Estimates, from a fitted model

# ML-estimated bulk modulus B [gigapascals]; ML-estimated melting point [K]
Li₂CaSm₃ intermetallic: 24.4, 866
Eu0.93K0.07S2As2: 30.4, 1074
LuF: 83, 1742
scandium nickel phosphide (Sc₃Ni₂P): 116, 1619
YFe8S3 (P63/mmc): 127, 1483
potassium copper oxide (K₂CuO₂): 43.9, 1146
rubidium nickel antimonide (Rb₂NiSb₂): 19.9, 953
K(MnSn3)4 (Im-3): 52, 861
Pd2P (Pnma): 152, 1244
NaNd: 17.7, 805
indium rhenium oxide (In₂Re₂O₇) (Fd3̄m, no. 227): 215, 1806
sodium germanide (Na₄Ge₂₄) (Cmcm, no. 63): 58, 697
InCr(GaO₃)₂: 191, 2086
P₂Te₃: 27.5, 642
Na₂Eu₄K₂Nb₂Se₁₃ (C2/c, no. 15): 33.4, 1170
Al13C2 (R-3m): 96, 1087
Ge2B: 101, 958
Fe₀.₁₈Mn₀.₈₂ intermetallic (Fm3̄m, no. 225): 122, 1435
titanium hafnium selenide (Ti₀.₄Hf₀.₆Se₂): 37.8, 1466
Ga2Fe4O9: 196, 1748
Dy1.8Te0.2Ni0.87Si2.95: 105, 1762
HBa₄(BN₂)₃ (Im3̄m, no. 229): 62, 1421
barium scandium palladium hydride (Ba₁.₆Sc₀.₄PdH₄): 45.0, 1126
cesium potassium zinc oxide (CsKZn₂O₃): 59, 1260
CGe: 198, 2030
samarium aluminum carbide (SmAl₃C₃): 159, 2158
neodymium oxide (NdO₂): 156, 2361
BrEuO₄Ru: 63, 1264
WAsO: 140, 1645
iron silver germanide (Fe₃AgGe₂): 122, 1171
iron gadolinium oxide (Fe₁.₅₄Gd₀.₄₆O₃): 169, 1770
Au5.6Ge1.4Rb3: 35.0, 959